Predictions of a model fitted to DFT for materials that may not exist (not first-principles results):

Compound & Symmetry & System & Theory & Remark & Result \\
\hline
Ge4As2Te7(0001) (R-3m)/Cu3TaSe4(110) (P-43m) stack & - & - & ML-r²SCAN+rVV10 with HSE06 band edges & - & VBO (film relative to the substrate) 0.5 eV \\
MgZr/amorphous SiO2 stack & - & - & ML-r2SCAN & a learned potential made the glass & unrelaxed W_sep 1.3 J/m^2 \\
Ru10In21Al11Nb8 & Imm2 & - & ML-r2SCAN & - & elastic shear modulus 64 GPa \\
BeK2GeTe4 & I-42m & (103) surface plane & ML-r²SCAN+rVV10 & - & ionisation energy 4.4 eV \\
CsPtYO6 & P4_2nm & - & ML-r2SCAN & - & predicted E_gap 0.0 eV \\
GaAs0.8125P0.1875/AlAs0.6875P0.3125 on In0.25Ga0.75As(001) & - & - & ML-HSE06 + SOC & this method failed a lab check & VBO (first layer relative to the second layer) 0.6 eV \\
Ga7As3O18 & P2_1/c & - & ML-r²SCAN+rVV10 & - & m_h 6 m₀ \\
scandium(III) oxide & Ia-3 & O-site F & ML-PBE0 & further charges may be stable & (0/1-) charge transition level above the VBM 6.0 eV \\
HfTi/amorphous Al2O3 stack, with 7 O/nm² at the interface & - & - & ML-r2SCAN & a learned potential made the glass; this method failed a lab check & WF_eff 3.5 eV \\
C8H16N6S2 & C2/c & - & ML-r²SCAN+rVV10 & - & predicted E_gap 3.6 eV \\
crystalline V3WN4/amorphous HfO2 stack & - & - & ML-r2SCAN & a learned potential made the glass; this method failed a lab check & WF_eff 3.9 eV \\
Mn3SO6 & R-3 & - & ML-r2SCAN & - & elastic shear modulus 47 GPa \\
FeV2Mn2PSe3 & I4/mmm & (102) surface plane & ML-r2SCAN & - & surface formation energy 0.8 J/m^2 \\
CuMgLa3TeSe9 & P6_3 & La-site Zr, growth conditions giving the lowest defect formation energy & ML-r²SCAN+rVV10 with HSE06 band edges & further charges may be stable & formation energy for E_F in the middle of the band gap 1.3 eV \\
Ta2Be3O8 & C2/c & at T = 300 K & ML-r2SCAN & - & lattice thermal conductivity κ_pure of isotopically pure material 14 W/(m·K) \\
AlMn3B4 & Pmmm & (001) surface plane & ML-r2SCAN & - & fluorine adsorption energy calculated with the r²SCAN functional -1.8 eV \\
Cu3Rb4 & I-43d & - & ML-r2SCAN & - & predicted E_gap 0.0 eV \\
SrK2Se2 & R-3m & - & ML-HSE06 & - & predicted E_gap 3.2 eV \\
Be6IrO12 & R-3 & - & ML-r²SCAN+rVV10 & - & elastic shear modulus 62 GPa \\
amorphous 42.9Al2O3–47.1MgO–10TiO2 (mol%) & - & - & an ML model of a learned potential & - & specific mass 2.9 g/cm³ \\
TlDyTe2 & R-3m & - & ML-r²SCAN+rVV10 & - & bulk modulus K 37 GPa \\
TlNaO2 & C2/m & - & ML-r²SCAN+U+rVV10 & - & elastic shear modulus 42 GPa \\
film of ZrOs2 on ZnS(110) & - & - & ML-r²SCAN with HSE06 band edges & this method failed a lab check & barrier height Φ_Bn 1.0 eV \\
film of Al on diamond(111) & - & - & ML-r2SCAN & - & specific interfacial energy 2.7 J/m^2 \\
titanium(IV) nitride & I-43d & (100) surface plane, from the bulk band edges & ML-r2SCAN & - & ionisation energy 4.1 eV \\
AuMg3Ba6 & P2_1/m & neutral Mg vacancy, Mg-rich limit & ML-r2SCAN & - & defect formation enthalpy ΔH_f 0.3 eV \\
ReHf2B2 & P4/mbm & (301) surface plane & ML-PBEsol & - & surface formation energy 3.5 J/m^2 \\
Ag3Hf2Y3 & Immm & - & ML-r2SCAN & - & free-carrier plasma frequency 3.4 eV \\
CoRu on amorphous HfO2 & - & - & ML-r2SCAN & a learned potential made the glass; this method failed a lab check & WF_eff 4.4 eV \\
InMg5La6 & Cmmm & - & ML-r2SCAN & - & bulk modulus K 36 GPa \\
CaSi on F-terminated diamond(001) & - & - & ML-r2SCAN & - & specific interfacial energy -3.5 J/m^2 \\
film of TiNi2Ga on ZnO(0001) & - & - & ML-r²SCAN with HSE06 band edges & this method failed a lab check & barrier height Φ_Bn -0.8 eV \\